Learned estimates of DFT results for materials that may not exist

Within ML-r2SCAN, Al$_{2}$La$_{8}$Ge (20$\bar{3}$) [C2/m] is found to have an E$_{surf}$ of 0.84 J m⁻².
The V$_\text{Be}$ defect in BeS [R$\bar{3}$m] was studied in ML-HSE06 (remark: further charges may be stable), where its (0/-) thermodynamic transition level above the valence band edge equals 1.12 eV.
Within ML-r2SCAN+rVV10 and PBEsol+U, HgZn$_{4}$Te$_{5}$ [I$\bar{4}$] is found to have a low-frequency dielectric constant of 12.7.
PF$_{3}$ (210) [Pnma] was studied in ML-r2SCAN+rVV10, where its E$_{surf}$ equals 0.08 J m⁻².
Within ML-r2SCAN with HSE06 band edges, the V$_\text{F}$ defect in LuCd$_{2}$BaO$_{4}$F [I4/mcm] (under the most favorable growth conditions for the defect) (remark: further charges may be stable) is found to have an energy of defect formation with the Fermi level at the gap centre of -0.12 eV.
Within ML-r2SCAN, HfP (0001) [P6$_{3}$/mmc] is found to have an E$_{surf}$ of 2.04 J m⁻².
Ga and Al on each other's sites in Ga2Al [P-3m1] (charge: 0) was studied in ML-r2SCAN, where its formation energy of a close antisite pair equals 0.12 eV.
Within ML-r2SCAN, BiGaZr$_{4}$ [P4/mcc] is found to have a plasma energy ħω_p of 2.85 eV.
One radium and one zinc atom with their lattice sites swapped in ZnRa$_{2}$P$_{2}$ [Ibam] (charge: 0) was studied in ML-r2SCAN+rVV10, where its formation energy of a close antisite pair equals 3.65 eV.
C$_{17}$H$_{16}$Si$_{2}$O$_{3}$ [P$\bar{1}$] was studied in ML-HSE06, where its predicted bandgap energy equals 4.07 eV.
C$_{11}$H$_{12}$N$_{4}$S$_{2}$ [P$\bar{1}$] was studied in ML-r2SCAN+rVV10, where its heat of formation equals 0.01 eV per atom.
Sn$_{2}$Pr$_{2}$O$_{7}$ [Fd$\bar{3}$m] was studied in ML-r2SCAN (remark: 4f levels left out), where its predicted bandgap energy equals 3.47 eV.
Sr$_\text{i}$ diffusion in InIr$_{2}$Sr$_{2}$ [C2/c] (path: the easiest) was studied in ML-r2SCAN on a learned potential's paths, where its migration energy ΔE$_{m}$ equals 0.48 eV.
Within ML-HSEsol, CrGa$_{16}$Pb$_{7}$Te$_{16}$S$_{16}$ [C2] is found to have a predicted bandgap energy of 1.56 eV.
a-Al$_{32.6}$Zr$_{4.3}$Si$_{1.9}$O$_{61.2}$ was studied in ML-r2SCAN+rVV10 (remark: a learned potential made the glass), where its modulus of elasticity in tension equals 153 GPa.
Within ML-r2SCAN on a learned potential's paths, gold vacancy hopping in AuPd$_{2}$Y$_{6}$ [Immm] (path: the easiest) is found to have a migration energy ΔE$_{m}$ of 2.10 eV.